{"formula": "Ga1 O1 Sb1 Sr1", "sg": "P6₃mc, #186", "xc": "ML-r2SCAN meta-GGA", "mean longitudinal polar phonon [meV]": 33.5}